| formula | space group | theory | plasma frequency [eV] |
|---|---|---|---|
| LaFeSnN | P4/nmm | ML-DFT-r2SCAN | 2.90 |
| O5SY6 | C2/m, No. 12 | ML-r²SCAN+rVV10 | 3.98 |
| Al2Ni2ScSi | P6/mmm, No. 191 | ML-DFT-r2SCAN | 4.79 |
| Ca6MgRh2 | Immm | ML-DFT-r2SCAN | 2.45 |
| EuS4Sc2 | P2/m, No. 10 | ML-r²SCAN+rVV10 | 0.62 |
| AlHfInNi7Sn8 | P4/mmm, No. 123 | ML-DFT-r2SCAN | 3.88 |
| Ge2Mg3 | P43212, No. 96 | ML-DFT-r2SCAN | 2.88 |
| HfNb4Ta | C2/m, No. 12 | ML-DFT-r2SCAN | 6.13 |
| Al6Mg2NdSc3Zn12 | Amm2, No. 38 | ML-DFT-r2SCAN | 3.53 |
| Re4Ta3Zr | P4/mmm, No. 123 | ML-DFT-r2SCAN | 5.87 |
| Ga3Hf2Mn3Ti14Zn10 | F-43m, No. 216 | ML-DFT-r2SCAN | 1.42 |
| Bi2Pd5 | C2/m, No. 12 | ML-DFT-r2SCAN | 4.19 |